Estimated by a model fitted to DFT

formula; method; remark; work of separation W_sep [J/m2]
TiSi2(010) [Cmcm] on cubic Bi12SiO20(100); estimated r2SCAN+rVV10; this method failed a lab check: work of separation; 2.1
tetragonal BaTiO3(110) on tetragonal LaCuOSe(100); estimated r2SCAN+rVV10; -; 1.1
Fm-3m Ni(111) on I4/mmm VNi3(101); estimated r2SCAN+rVV10; -; 5
orthorhombic YGe3(010) on hexagonal Li3N(11-20); estimated r2SCAN+rVV10; this method failed a lab check: work of separation; 2
TaN(10-10) [P-62m] on hexagonal WSe2(0001); estimated r2SCAN+rVV10; this method failed a lab check: work of separation; 1.2
orthorhombic TlF3(010) on rhombohedral SrNiF6(11-20); estimated r2SCAN+rVV10; -; 0.2
cubic Th(110) on tetragonal Pt2Si(100); estimated r2SCAN+rVV10; -; 3.9
monoclinic NdB3O6(10-1) on orthorhombic PdS2(001); estimated r2SCAN+rVV10; -; 0.4
C2/m CuNbO3(110) on F-43m YPtSb(100); estimated r2SCAN+rVV10; -; 1.5
hexagonal Mg(10-11) on tetragonal CoSn2(101); estimated r2SCAN+rVV10; -; 1.5
cubic Ir(100) on monoclinic Nb2Se(001); estimated r2SCAN+rVV10; -; 3
rhombohedral SrSn2As2(0001) on tetragonal MoSi2(101); estimated r2SCAN+rVV10; -; 1.1
cubic Ti2C(111) on rhombohedral PtTe(0001); estimated r2SCAN+rVV10; -; 2.8
Cmcm CaAg(001) on P4/nmm BiOBr(001); estimated r2SCAN+rVV10; this method failed a lab check: work of separation; 0.7
tetragonal TaNi2(112) on TaN(11-20) [P-62m]; estimated r2SCAN+rVV10; -; 3.4
trigonal TiSe2(0001) on trigonal SrMg2N2(0001); estimated r2SCAN+rVV10; this method failed a lab check: work of separation; 0.9
tetragonal MoSi2(110) on tetragonal MnAl(001); estimated r2SCAN+rVV10; -; 3.8
orthorhombic Cu3Ge(001) on hexagonal Mg(10-10); estimated r2SCAN+rVV10; -; 1.9
trigonal La2O3(0001) on rhombohedral CrCl3(0001); estimated r2SCAN+rVV10; -; 0.3
cubic Ag(110) on hexagonal ScTe(10-10); estimated r2SCAN+rVV10; -; 0.7